ML-r²SCAN with spin–orbit coupling gives apatite-type Pb5(PO4)3I a spin splitting of the conduction band of 0.0 meV. ML-r²SCAN with spin–orbit coupling predicts that C2H6N3O4PS (space group Cc) has a spin splitting of the conduction band of 0.0 meV. ML-r²SCAN with spin–orbit coupling predicts that Ag3SiF7 (space group Cm, no. 8) has a spin splitting of the conduction band of 0.0 meV. ML-r²SCAN with spin–orbit coupling predicts that Ti2H4LiN5P (space group P21/c, no. 14) has a spin splitting of the conduction band of 0.0 meV.